Learned estimates of DFT results for materials that may not exist.

| Crystal | Space group | System | Functional | Remark | Result |
|---|---|---|---|---|---|
| Hf3SiO8 | P-43m | interstitial Pd | an ML model of the study of a defect (r2SCAN, against HSE06's band edges, with one trapped carrier's self-interaction removed) | further charges may be stable | defect's formation energy in mid-gap, under the growth that favours it 6.01 eV |
| Bi2ZnZrO6 | #146 | substitutional Lu on the Zr site, in the growth regime where the defect forms most readily | ML-r2SCAN with HSE06 band edges | further charges may be stable | formation energy with Fermi level in mid gap -0.19 eV |
| ordered CTe0.875Se0.125 | #160 | substitutional F on the Se site, in the growth regime where the defect forms most readily | ML-r2SCAN+rVV10 with HSE06 band edges | further charges may be stable | formation energy with Fermi level in mid gap 1.41 eV |
| PbBr2 | #62 | interstitial H | an ML model of the study of a defect (r2SCAN+rVV10, against HSE06's band edges) | further charges may be stable | defect's formation energy in mid-gap, under the growth that favours it 1.71 eV |